Surrogate-model predictions

4H-SiC, Cl occupying one C site adjacent to substitutional Sc on the Si site; ML-estimated HSE06 (remark: shallow levels aren't counted); +2/+1 level relative to the VBM 2.3 eV
monoclinic HfO2 [P21/c], Hf monovacancy and substitutional In on the Hf site on neighbouring sites; ML-HSE06 (remark: shallow levels aren't counted); transition level above valence band (0/-1) 1.14 eV